ML estimates for known or invented materials (not simulated directly):

ML-DFT (r2SCAN) run on WSc2O6 (space group C2/c, #15), (100)-oriented surface finished: IP = 7.28 eV
ML-DFT (r2SCAN) run on ScMnCoSbO6 (space group R3, #146), (01-12)-oriented surface finished: IP = 4.81 eV
ML-DFT (r2SCAN) run on TiSrSi2O7 (space group Cmcm, #63), (131)-oriented surface finished: IP = 6.69 eV
ML-r2SCAN+U+rVV10 run on TaCoO4 (space group P2/c, #13), (010)-oriented surface finished: IP = 7.17 eV